Q: What is the ML-estimated coefficient of linear thermal expansion of Fe0.8Rh1.2?
A: 9 10⁻⁶ K⁻¹.

Q: What is the ML-estimated formation enthalpy per atom of Eu3Co5O12?
A: -2.2 eV atom⁻¹.